triclinic Mo<sub>6</sub>Zn<sub>7</sub>O<sub>24</sub> (space group P-1, triclinic) by ML-r2SCAN+U -> bulk modulus 65 GPa
tetragonal Nb<sub>4</sub>Sr<sub>2</sub>NaO<sub>12</sub> (space group P4/mmm, tetragonal) by ML-r2SCAN -> bulk modulus 192 GPa
monoclinic ZnZrSn (space group C2/m, monoclinic) by ML-r2SCAN -> bulk modulus 99 GPa
monoclinic CaTe<sub>3</sub>Hg<sub>2</sub>Bi<sub>4</sub> (space group P2/m, monoclinic) by ML-r2SCAN+rVV10 -> bulk modulus 33.9 GPa